The numbers that follow are not calculations or measurements: all are machine-learned estimates of what the specified method would give. Some random noise has been added.

Note that the surrogate HSE06 neutral-pair binding energy (positive when the pair is more stable than its separate neutral parts) for a pair of adjacent defects in SiGe, ordered as zinc blende (the real alloy is random) comprising Cr occupying one Si site and the Zn interstitial is about 1.8 eV.
What does surrogate HSE06 give for the pair binding strength (energy by which the neutral pair lies below its separate neutral constituents) of SiGe (F-43m) containing a single Ta interstitial and interstitial Pd as nearest neighbours? about 1.1 eV.
In the surrogate HSE06 description of a single B interstitial next to one Ba atom in place of a host Ge atom in SiGe (F-43m), the binding energy (energy released when two neutral defects form a neutral pair) is about 3.1 eV.
Next is substitutional N and interstitial W side by side in Ge, where surrogate HSE06 puts the neutral complex binding energy at 3.4 eV.
For the Ru_i defect adjacent to Mo occupying one Ge site in Ge (Fd-3m), surrogate HSE06 gives the binding energy (cost of moving the two defects far apart, all species neutral) as 1.81 eV.
Property: pairing energy (isolated neutral defects minus neutral pair, positive if bound); system: SiGe, ordered as zinc blende (the real alloy is random) with the Be-on-Ge substitution sitting right next to the Zn-on-Ge substitution; surrogate HSE06 value: about 0.7 eV.
Result for one Pd atom in an interstitial position adjacent to W on a host lattice site in silicon (remark: all defects neutral), surrogate HSE06 level, defect-defect binding energy: 2.04 eV.
Note that the surrogate HSE06 binding energy (cost of moving the two defects far apart, all species neutral) for a complex of the vanadium-on-Ge substitution and Cu at an interstitial site at nearest-neighbour separation in Ge is 1.7 eV.
Based on surrogate HSE06, the vacancy-dopant cluster binding energy (amount by which the neutral cluster lies below all its isolated neutral parts) for a vacancy whose nearest neighbours include three C and one Bi in germanium is estimated at about 2.3 eV.
For the pair binding energy (neutral charge states, negative if unbound) for Ge (Fd-3m) with the Sr-on-Ge substitution sitting right next to a single Li interstitial, the surrogate HSE06 value is 1.6 eV.
The binding energy of the added interstitial obtained with surrogate HSE06 for the complex formed when vanadium at an interstitial site joins a cluster of two Ga substituted next to a vacancy in Si (remark: all defects neutral) is 2.4 eV.
The surrogate HSE06 prediction for the neutral-pair binding energy of the O_i defect as a nearest neighbour of As on the Ge sublattice in germanium is 0.3 eV.
Density functional theory with surrogate HSE06 puts the pair binding energy for Hf on the Si sublattice and interstitial N in adjacent positions in the silicon lattice (remark: all defects neutral) at 2.23 eV.
Q: What is the surrogate HSE06 binding energy (separated minus paired, all defects neutral) for Ga substituting for Ge in the first coordination shell of a single Bi atom replacing Ge in SiGe (F-43m)? A: 1.1 eV.
Going by surrogate HSE06, the defect-pair binding energy (all species neutral, positive for attraction) for the Sr-on-Si substitution and an interstitial Na atom on neighbouring sites in Si should be 2.1 eV.
